Estimated by a model fitted to DFT

compound; symmetry; case; functional; result
monoclinic HfO2; P21/c; 1NN complex of an interstitial Cr atom with Ti on the Hf sublattice; surrogate HSE06; binding energy of the complex formed via Ti_Hf(0) + Cr_i(+3) → Ti_Hf–Cr_i(+3) 0.45 eV
wurtzite GaN; -; single Zn atom replacing Ga in the first coordination shell of Mn occupying one Ga site; ML-estimated HSE06; binding energy of the -2 complex -0.48 eV